Predictions of a model fitted to DFT for possibly hypothetical materials (not calculations)

orthorhombic Gd3NbO7 (100)/orthorhombic SrBi2Ta2O9 (100) by ML-r2SCAN+rVV10 with HSE06 band edges (remark: 4f levels left out) → valence band offset of Gd3NbO7 with respect to SrBi2Ta2O9 0.31 eV
P63/mmc GaSe(0001) on F-43m AlAs(110) by ML-r2SCAN+rVV10 with HSE06 band edges → valence band offset of GaSe with respect to AlAs 0.19 eV
trigonal Rb2PtC2 (10-10)/layered LiNbO2 (0001) by ML-r2SCAN+rVV10 with HSE06 band edges → valence band offset of Rb2PtC2 with respect to LiNbO2 -0.78 eV
cubic MgAl2O4 (100)/orthorhombic SrZnO2 (001) by ML-r2SCAN+rVV10 with HSE06 band edges → valence band offset of MgAl2O4 with respect to SrZnO2 -1.27 eV
CsCl-type TlCl (100)/tetragonal Ca2ZnN2 (001) by ML-r2SCAN+rVV10 with HSE06 band edges → valence band offset of TlCl with respect to Ca2ZnN2 -1.92 eV
hexagonal InGaO3 (11-20)/SiC (110) [F-43m] by ML-r2SCAN+rVV10 with HSE06 band edges → valence band offset of InGaO3 with respect to SiC -2.20 eV
I4/mmm CaO2(001) on P63mc ZnO(11-20) by ML-r2SCAN+rVV10 with HSE06 band edges → valence band offset of CaO2 with respect to ZnO -0.08 eV
cubic InP (110)/hexagonal InGaO3 (10-12) by ML-r2SCAN+rVV10 with HSE06 band edges → valence band offset of InP with respect to InGaO3 2.65 eV
tetragonal Ca4As2O (001)/cubic C (100) by ML-r2SCAN+rVV10 with HSE06 band edges → valence band offset of Ca4As2O with respect to C 0.34 eV
I-42m Zr3GeO8(001) on Pmc21 AlGaN2(100) [wurtzite (11-20)] by ML-r2SCAN+rVV10 with HSE06 band edges → valence band offset of Zr3GeO8 with respect to AlGaN2 -1.39 eV
cubic Ba2MgWO6 (110)/cubic BaZrO3 (110), coincidence cell 4 by ML-r2SCAN+rVV10 with HSE06 band edges → valence band offset of Ba2MgWO6 with respect to BaZrO3 -0.14 eV
F-43m InP(110) on I4/mmm SrO2(001) by ML-r2SCAN+rVV10 with HSE06 band edges → valence band offset of InP with respect to SrO2 1.27 eV
orthorhombic CaTiO3 (010)/γ-AgI (100) by ML-r2SCAN+rVV10 with HSE06 band edges → valence band offset of CaTiO3 with respect to AgI -1.96 eV
zircon-type TbVO4 (100)/cubic Gd2O3 (110) by ML-r2SCAN+rVV10 with HSE06 band edges (remark: 4f levels left out) → valence band offset of TbVO4 with respect to Gd2O3 -1.09 eV
wurtz-stannite Cu2CdSiS4 (110)/cubic KZnF3 (100) by ML-r2SCAN+rVV10 with HSE06 band edges → valence band offset of Cu2CdSiS4 with respect to KZnF3 2.82 eV
tetragonal CaO2 (001)/cubic BaS (100) by ML-r2SCAN+rVV10 with HSE06 band edges → valence band offset of CaO2 with respect to BaS -1.32 eV